Output of a DFT surrogate for known or invented materials (not simulated directly)

We ran ML-DFT (r2SCAN) on orthorhombic Sm3(CO3)S3 (C2221, #20) and found that its high-frequency relative permittivity is 5.25.
When aragonite-type neodymium borate is calculated with ML-hybrid DFT (HSE06), the high-frequency relative permittivity is 3.38.
We ran ML-hybrid DFT (HSE06) on orthorhombic GaCrN2 (Pmc21, #26) and found that its high-frequency relative permittivity is 8.00.
We ran ML-DFT (r2SCAN) on triclinic BaBi2Te2Se2 (P1, #1) and found that its high-frequency relative permittivity is 13.0.
We ran ML-r2SCAN and HSE06 on cubic zinc thiochromite (Fd-3m, #227) and found that its high-frequency relative permittivity is 7.42.
We ran ML-DFT (r2SCAN) on K3TeSe2Cl (Amm2) and found that its r2SCAN high-frequency relative permittivity is 3.86.
We ran ML-hybrid DFT (HSE06) on monoclinic RbY(NH2)4 (C2/c, #15) and found that its high-frequency relative permittivity is 2.69.
When monoclinic CaMo2O5(SeO3)2 (Pm, #6) is calculated with ML-hybrid DFT (HSE06), the high-frequency relative permittivity is 3.70.
We ran ML-r2SCAN and r2SCAN+rVV10 on SrCaMg2Se4 (Cm) and found that its high-frequency relative permittivity is 4.96.
We ran ML-r2SCAN and r2SCAN+rVV10 on monoclinic Li2Cr5Sb3O25 (P21, #4) and found that its high-frequency relative permittivity is 3.79.
When monoclinic Cr3Cu23Bi6O38 (P21, #4) is calculated with ML-hybrid DFT (HSE06), the high-frequency relative permittivity is 5.96.
When monoclinic AgC4O2Br2 (P21/c, #14) is calculated with ML-HSE06, on the structure from r2SCAN, the high-frequency relative permittivity is 3.38.
We ran ML-hybrid DFT (HSE06) on triclinic BaLa5F17 (P1, #1) and found that its high-frequency relative permittivity is 2.56.
We ran ML-DFT (r2SCAN) on LiGa5Se8 (C2) and found that its r2SCAN high-frequency relative permittivity is 6.58.
We ran ML-DFT (r2SCAN) on monoclinic RhPS (Cm, #8) and found that its r2SCAN high-frequency relative permittivity is 15.8.
When cubic Ag4Be3(PO4)3Cl (P-43n, #218) is calculated with ML-DFT (r2SCAN), the high-frequency relative permittivity is 3.03.
When monoclinic tristrontium tungstate (P21/c, #14) is calculated with ML-DFT (r2SCAN), the high-frequency relative permittivity is 3.93.
When CdGa2Hg3S7 (Cc) is calculated with ML-DFT (r2SCAN), the high-frequency relative permittivity is 6.78.
We ran ML-r2SCANh on Ra3WO6 (P21/c) and found that its high-frequency relative permittivity is 4.07.
When rhombohedral YFe3RhSb12 (R-3, #148) is calculated with ML-DFT (r2SCAN), the r2SCAN high-frequency relative permittivity is 29.9.
When Re2SiP2 (P-4c2) is calculated with ML-r2SCAN and r2SCAN+rVV10, the high-frequency relative permittivity is 20.8.
When triclinic Ca8P5F (P1, #1) is calculated with ML-DFT (r2SCAN), the r2SCAN high-frequency relative permittivity is 6.96.
When triclinic Ba3NiO4 (P-1, #2) is calculated with ML-r2SCAN+U and HSE06, the high-frequency relative permittivity is 3.99.
When monoclinic Sr2TiOF6 (Cc, #9) is calculated with ML-DFT (r2SCAN), the r2SCAN high-frequency relative permittivity is 2.61.